Estimated by a model fitted to DFT

compound  space group  case  method  remark  result
2H-MoS2  P63/mmc  complex of a beryllium atom occupying a molybdenum site and the molybdenum vacancy  ML-HSE06  shallow levels aren't counted  depth of the 0/-1 level below the CBM 1.19 eV
monoclinic ZrO2  P21/c  V_O vacancy paired with a V_Zr vacancy  estimated HSE06  shallow levels aren't counted  E_C − ε(0/-2) 3.6 eV
wurtzite ZnO  -  carbon in place of one oxygen atom next to sulfur at an oxygen site  ML-predicted HSE06  shallow levels aren't counted  transition level below conduction band (+4/+2) 2.18 eV
α-Al₂O₃  -  interstitial vanadium atom next to Zr replacing Al  surrogate HSE  shallow levels aren't counted  (-2/-1) defect level below the bottom of the conduction band 0.37 eV
zinc-blende CdTe  -  As on the Te sublattice with the C-on-Te substitution as its nearest neighbour  ML-estimated HSE06  shallow levels aren't counted  ε(+1/-1) measured down from the conduction band edge 1.12 eV
4H-SiC  -  O interstitial and a single Cr interstitial side by side  ML-estimated HSE06  shallow levels aren't counted  ε(+2/+1) measured down from the conduction band edge 1.96 eV
wurtzite AlN  P63mc  In_Al substitution next to Mg on the Al site  surrogate HSE06  shallow levels aren't counted  depth of the 0/-1 level below the CBM 4.87 eV
fluorite CaF2  -  nearest-neighbor pair of substitutional Ta on the Ca sublattice and a La_Ca substitution  ML-estimated HSE06  shallow levels aren't counted  charge transition level (0/-1) below the conduction band minimum 0.88 eV
wurtzite BeO  -  Mo in place of one Be atom next to Y in place of one Be atom  ML-estimated HSE06  shallow levels aren't counted  transition level below conduction band (+2/+1) 4.84 eV
hexagonal GaN  -  single Cd atom replacing Ga in the first coordination shell of Zn on the Ga sublattice  ML-HSE06  shallow levels aren't counted  distance of the 0/-1 level below the conduction band 2.77 eV
cassiterite (SnO2)  -  La_Sn-Na_i pair  estimated HSE06  shallow levels aren't counted  ε(+2/+1) measured down from the conduction band edge 2.76 eV
β-Ga2O3  -  Zr atom occupying a Ga site beside substitutional K on the Ga sublattice  ML-predicted HSE06  shallow levels aren't counted  ε(+2/+1) measured down from the conduction band edge 3.82 eV